According to ML-r²SCAN, monoclinic CoSn(PO4)2 (#11) has a vibrational Helmholtz free energy at 50 K of 91.1 meV/atom.
According to ML-r²SCAN, trigonal HfTa4Sn6O20 (#163) has a vibrational Helmholtz free energy at 50 K of 63.1 meV/atom.
At the ML-r²SCAN level, monoclinic Na2Li2NbO4 (#13) shows a vibrational Helmholtz free energy at 50 K of 62.9 meV/atom.
At the ML-r²SCAN level, monoclinic Zn2Pt3O8 (#12) shows a vibrational Helmholtz free energy at 50 K of 70.5 meV/atom.
According to ML-r2SCAN+rVV10, Ca7In4Co3Cu7 (Pm) has a vibrational Helmholtz free energy at 50 K of 25.1 meV/atom.
According to ML-r²SCAN, rhombohedral Ba3CaSiSnO8 (#167) has a vibrational Helmholtz free energy at 50 K of 59.0 meV/atom.
According to ML-r2SCAN+U, tetragonal CoTaTcO6 (#102) has a vibrational Helmholtz free energy at 50 K of 72.8 meV/atom.
According to ML-r²SCAN, orthorhombic LaSb3 (#63) has a vibrational Helmholtz free energy at 50 K of 17.3 meV/atom.
At the ML-r2SCAN+rVV10 level, orthorhombic Tl4Te3As (#47) shows a vibrational Helmholtz free energy at 50 K of 9.4 meV/atom.
According to ML-r²SCAN, triclinic In4Sn3O12 (#1) has a vibrational Helmholtz free energy at 50 K of 64.2 meV/atom.
According to ML-r²SCAN, CoCr4S8 (F-43m) has a vibrational Helmholtz free energy at 50 K of 44.5 meV/atom.
According to ML-r2SCAN+U, triclinic InCr(BBr4)Br2 (#1) has a vibrational Helmholtz free energy at 50 K of 27.9 meV/atom.
At the ML-r2SCAN+rVV10 level, triclinic Cr3Hg2Pt3Se5S9 (#2) shows a vibrational Helmholtz free energy at 50 K of 37.1 meV/atom.
According to ML-r2SCAN+rVV10, tetragonal Sr4Sb2Te (#122) has a vibrational Helmholtz free energy at 50 K of 16.8 meV/atom.
At the ML-r²SCAN level, orthorhombic RuScSe (#29) shows a vibrational Helmholtz free energy at 50 K of 32.1 meV/atom.
According to ML-r2SCAN+U, monoclinic Ga3TiO6 (#11) has a vibrational Helmholtz free energy at 50 K of 71.8 meV/atom.
According to ML-r2SCAN+U, orthorhombic BAl3O6 (#59) has a vibrational Helmholtz free energy at 50 K of 102.7 meV/atom.
According to ML-r²SCAN, monoclinic Rh2Al3O8 (#12) has a vibrational Helmholtz free energy at 50 K of 83.6 meV/atom.
At the ML-r2SCAN+U level, trigonal Fe2(LaO4)3 (#143) shows a vibrational Helmholtz free energy at 50 K of 59.7 meV/atom.
At the ML-r2SCAN+rVV10 level, CaSr5Se6 (C2/m) shows a vibrational Helmholtz free energy at 50 K of 22.4 meV/atom.
According to ML-r²SCAN, tetragonal MgScAuCl4F4 (#97) has a vibrational Helmholtz free energy at 50 K of 42.4 meV/atom.
According to ML-r2SCAN+U, MnInGaF6 (P312) has a vibrational Helmholtz free energy at 50 K of 43.8 meV/atom.
According to ML-r2SCAN+rVV10, TlNdTe2 (Cc) has a vibrational Helmholtz free energy at 50 K of 12.2 meV/atom.
At the ML-r²SCAN level, monoclinic Sr3Fe4Ga2 (#12) shows a vibrational Helmholtz free energy at 50 K of 25.0 meV/atom.